ML-r2SCAN+rVV10 predicts that amorphous Ti53Nb38Te9 oxide (remark: a learned potential made the glass) has a formation energy of -2.93 eV/atom.
ML-r2SCAN+rVV10 gives amorphous Ti$_{22}$Sb$_{16}$Te$_{62}$ (remark: a learned potential made the glass) a formation energy of -0.27 eV/atom.
ML-r²SCAN gives Ca$_{61}$Ti$_{27}$Zr$_{12}$ glass (remark: a learned potential made the glass) a formation energy of 0.23 eV/atom.
ML-r2SCAN+rVV10 gives amorphous (TiO$_2$)$_{0.43}$(HfO$_2$)$_{0.38}$(ZrO$_2$)$_{0.19}$ (remark: a learned potential made the glass) a formation energy of -3.54 eV/atom.
ML-r2SCAN+rVV10 predicts that amorphous Si$_{57}$B$_{35}$H$_8$ (at.%, ρ = 2.071 g/cm³) (remark: a learned potential made the glass) has a formation energy of 0.30 eV/atom.
ML-r2SCAN+rVV10 gives amorphous (La$_2$O$_3$)$_{0.243}$(HfO$_2$)$_{0.375}$(Al$_2$O$_3$)$_{0.146}$(ZrO$_2$)$_{0.236}$ (remark: a learned potential made the glass) a formation energy of -3.65 eV/atom.
ML-r2SCAN+rVV10 predicts that amorphous Ni$_{50}$H$_{50}$ (at.%, ρ = 1.777 g/cm³) (remark: a learned potential made the glass) has a formation energy of 0.11 eV/atom.
ML-r2SCAN+rVV10 gives amorphous Si$_{0.51}$La$_{0.28}$Mg$_{0.21}$O$_{0.613}$N$_{0.691}$ (remark: a learned potential made the glass) a formation energy of -2.20 eV/atom.
ML-r2SCAN+rVV10 gives amorphous Ge$_{16}$Sb$_{31}$Te$_{33}$S$_{20}$ (remark: a learned potential made the glass) a formation energy of -0.04 eV/atom.
ML-r2SCAN+rVV10 predicts that amorphous Hf74Nb15Ti11 oxide (remark: a learned potential made the glass) has a formation energy of -3.55 eV/atom.
ML-r2SCAN+rVV10 predicts that amorphous (Ta$_2$O$_5$)$_{0.389}$(BaO)$_{0.333}$(ZrO$_2$)$_{0.208}$(GeO$_2$)$_{0.069}$ (remark: a learned potential made the glass) has a formation energy of -3.19 eV/atom.
ML-r2SCAN+rVV10 predicts that amorphous Hf45Si34Sn21 oxide (remark: a learned potential made the glass) has a formation energy of -2.99 eV/atom.
ML-r2SCAN+rVV10 predicts that amorphous Si62La19B19 oxide (remark: a learned potential made the glass) has a formation energy of -3.05 eV/atom.
ML-r2SCAN+rVV10 gives amorphous (P$_2$O$_5$)$_{0.297}$(ZnO)$_{0.551}$(B$_2$O$_3$)$_{0.152}$ (remark: a learned potential made the glass) a formation energy of -2.26 eV/atom.
ML-r2SCAN+rVV10 gives amorphous B$_{0.58}$Si$_{0.24}$Y$_{0.18}$O$_{0.527}$N$_{0.728}$ (remark: a learned potential made the glass) a formation energy of -1.83 eV/atom.
ML-r2SCAN+rVV10 gives amorphous La89Hf11 oxynitride with 35% N (remark: a learned potential made the glass) a formation energy of -2.85 eV/atom.